Estimated by a model fitted to DFT

ML-estimated HSE06 run on monoclinic HfO2, substitutional lithium impurity at the hafnium site complexed with an interstitial copper atom finished: binding energy (positive if they attract) (Li_Hf(-3) + Cu_i(+2) → Li_Hf–Cu_i(-1)) = 2.9 eV